Properties predicted by machine learning for known or invented materials (not simulated directly).

Within ML-r²SCAN+rVV10, a (101)-oriented surface of RbCd4P3 (P4/mmm, No. 123) is found to have an ionization potential of 3.59 eV.

Within ML-r²SCAN+rVV10 with HSE06 band edges, single-layer HfSe2 contacted by NiTe2 (remark: this method failed a lab check) is found to have an electron barrier of 0.25 eV.

β-In0.5Al0.5GaO3/β-AlGa0.5In0.5O3, pseudomorphic on β-Al1.25In0.5Ga0.25O3(−201) was studied in an ML model of a dielectric-dependent hybrid + SOC (remark: this method failed a lab check), where its hole barrier from the first layer into the second equals 0.20 eV.

Within ML-r2SCAN meta-GGA, a neutral Tl vacancy in Tl2SiO3 (P4/n) (Tl-rich) is found to have a formation energy of 2.30 eV.